Properties predicted by machine learning for real and hypothetical materials:

ML-DD-RSH-CAM with spin-orbit coupling run on Li₂BaCeS₄ (I4̄2m, No. 121) finished: predicted electronic band gap = 2.56 eV
ML-r²SCAN+rVV10 with HSE06 band edges run on 1L BiOCl in contact with AuAl₂(111) (remark: this method failed a lab check) finished: n-type barrier height = -0.37 eV
ML-r²SCAN+rVV10 run on a-Te₀.₆₄Ba₀.₃₆O₁.₆₄ (remark: a learned potential made the glass) finished: energy of formation = -1.81 eV atom⁻¹
ML-r²SCAN run on CrAlGe (P3₂12, No. 153), (112̄0) facet finished: E_vac − EF = 4.36 eV
ML-r²SCAN+rVV10 with HSE06 band edges run on PtS2 (R-3m), F on S's site, in the growth that favours it most (remark: further charges may be stable) finished: ΔHf (EF = E_VBM + Eg/2) = 1.15 eV
ML-r²SCAN run on Mn₃Co₆W₃C₄ (R3̄, No. 148) finished: plasma energy = 1.81 eV
ML-r²SCAN+U run on V₂Re₂MoO₁₃ (Pnma, No. 62) finished: G-modulus = 32.7 GPa
ML-r²SCAN run on AgPdNbO₄ (Pmna, No. 53) finished: electronic contribution to the dielectric constant = 6.53
ML-r²SCAN run on Ge₂As₂O₇ (P1̄, No. 2) finished: G-modulus = 14.0 GPa
ML-r²SCAN+rVV10 run on amorphous Al66Cr28In6 oxide (remark: a learned potential made the glass) finished: energy of formation = -2.80 eV atom⁻¹
ML-r²SCAN run on Ca₆La₆NbSi (P6̄m2, No. 187) finished: plasma energy = 1.51 eV
ML-DD-r²SCANH with spin-orbit coupling run on ordered LiMg₁.₈Zn₁.₂AgS₄ (C2, No. 5) finished: predicted electronic band gap = 3.88 eV